Estimates, from a fitted model

# ML-estimated static dielectric constant ε(0); ML-estimated Debye temperature [kelvin]; ML-estimated ε_∞
V<sub>3</sub>N<sub>3</sub>O<sub>16</sub> 9 344 3.80
MgAs<sub>2</sub> (P2<sub>1</sub>/c) 13 271 8.9
Tb<sub>2</sub>AlAgO<sub>5</sub> 15 377 4.06
Ba<sub>2</sub>SrSi<sub>2</sub>O<sub>7</sub> 11 380 2.98
EuSmO<sub>3</sub> 21 380 4.28
Hg3Te3SeO12 17 196 4.27
AgPC 7.2 239 6.0
Ca<sub>3</sub>NbAl<sub>3</sub>(SiO<sub>7</sub>)<sub>2</sub> 17 542 2.99
B3Cd4DyO10 12 371 3.38
Tm3Bi2Sb3O15 23 393 4.49
CaCo0.92Al0.096Ga0.064Si1.92O6 (C2/c) 8 607 2.97
Ru<sub>2</sub>S<sub>3</sub> 18 460 16.1
BaSi(GeO<sub>3</sub>)<sub>3</sub> 9 468 2.91
BaCa(MoO<sub>4</sub>)<sub>2</sub> 10 333 3.62
Sr<sub>3</sub>Zn<sub>4</sub>Se<sub>6</sub>S 12 252 5.6
AgTa0.7Nb0.3O3 360 364 5.7
ScFe0.94Cu0.06O3 22 584 5.1
TiCuO3 19 451 4.93
Al<sub>0.644</sub>Ga<sub>0.276</sub>O 8 615 3.67
B3Mg4O10Sm 9 609 2.91
CaBi<sub>10</sub>O<sub>10</sub>S<sub>6</sub> 110 229 9.2
PbTi<sub>0.7</sub>Sn<sub>0.3</sub>O<sub>3</sub> 410 304 6.0
Al<sub>2</sub>MnF<sub>8</sub> 5.7 532 1.84
HgLu<sub>2</sub>O<sub>5</sub> 12 280 4.16